Surrogate-model predictions

3C-SiC, single La atom replacing C immediately neighbouring Al substituting for Si / ML-HSE06 / binding energy of the pair in charge state +1: 1.66 eV
monoclinic HfO2, nearest-neighbour pair of the Ni-on-Hf substitution and one N atom in an interstitial position / estimated HSE06 / binding energy of the neutral pair: 3.67 eV
α-Al2O3, Ga on O's site next to S on O's site / ML-predicted HSE06 (remark: shallow levels aren't counted) / position of the 0/-1 level above the VBM: 4.37 eV
zinc-blende GaAs, 1NN complex of a single Zn atom replacing Ga with the F_i defect / ML-HSE06 / complex binding energy with E_F at the conduction band's bottom: -0.35 eV